Machine-learning estimates for possibly hypothetical materials (not simulated directly)

| Formula | Symmetry | Theory | Interband ε2 (0.75 eV) |
|---|---|---|---|
| ZrMnC$_2$ | Amm2, #38 | ML-r2SCAN | 18 |
| ScTe$_3$ | P2$_1$/m, #11 | ML-r2SCAN | 16 |
| La4GaSbS2 | P2/m | ML-r2SCAN+rVV10 | 25 |
| MgAg$_7$In$_4$ | P$\bar{3}$m1, #164 | ML-r2SCAN | 33 |
| ordered W$_2$Ga$_{0.5}$Al$_{0.5}$ | P1, #1 | ML-r2SCAN | 39 |
| TaRhCu2 | I-4m2 | ML-r2SCAN | 33 |
| Y$_3$PdN | Pm$\bar{3}$m, #221 | ML-r2SCAN | 24 |
| ScMg$_{14}$Ga | P4/mmm, #123 | ML-r2SCAN | 104 |
| YRhPt$_2$Si$_2$ | P$\bar{3}$m1, #164 | ML-r2SCAN | 29 |
| Zr$_2$BiS | R3m, #160 | ML-r2SCAN | 24 |
| V2CrAl | P4/mmm | ML-r2SCAN | 23 |
| tetragonal FRu4Ge4 | I4/m | ML-r2SCAN | 20 |